Learned estimates of DFT results for materials that may not exist (not calculations)

* Rb$_2$LiPS$_4$ (No. 2): ML-r²SCAN+rVV10 mean electron effective mass 1.1 electron masses
* Sr$_2$CuScO$_3$S (No. 129): ML-r²SCAN mean electron effective mass 0.4 electron masses
* Mg$_6$Au$_3$Br$_{14}$Cl$_7$ (No. 2): ML-r²SCAN+rVV10 mean electron effective mass 3 electron masses
* Mg$_2$ZnN$_2$ (No. 173): ML-r²SCAN mean electron effective mass 0.20 electron masses
* TlCeIn$_2$Br$_6$ (No. 146): ML-r²SCAN+U+rVV10 mean electron effective mass 39 electron masses
* ZnGaGeN3 (P-1): ML-r²SCAN, without spin-orbit coupling, over all directions mean electron effective mass 0.20 electron masses
* Ba$_9$Sr$_3$Se$_4$S$_8$ (No. 221): ML-r²SCAN mean electron effective mass 0.5 electron masses
* Sm$_3$Sc$_2$Ga$_7$Te$_2$O$_{24}$ (No. 85): ML-r²SCAN mean electron effective mass 0.5 electron masses
* SrLaNbVO$_6$ (No. 7): ML-r²SCAN+U mean electron effective mass 3 electron masses
* Ba$_3$Sr$_2$Cr$_{10}$Pb$_5$O$_{25}$ (No. 1): ML-r²SCAN+U mean electron effective mass 4 electron masses
* La$_3$AlS$_6$ (No. 36): ML-r²SCAN mean electron effective mass 1.2 electron masses
* Cs2TiTe2S (C2/m): ML-r²SCAN mean electron effective mass 4 electron masses
* C$_{15}$H$_{10}$F$_3$N$_5$O$_2$ (No. 2): ML-r²SCAN+rVV10 mean electron effective mass 8 electron masses
* C$_6$H$_{10}$MnN$_8$O (No. 26): ML-r²SCAN+rVV10 mean electron effective mass 6 electron masses
* Si$_3$H$_{15}$C$_6$NO$_7$ (No. 69): ML-r²SCAN+rVV10 mean electron effective mass 1.0 electron masses
* AgSr$_2$PaO$_8$ (No. 119): ML-r²SCAN+U mean electron effective mass 3 electron masses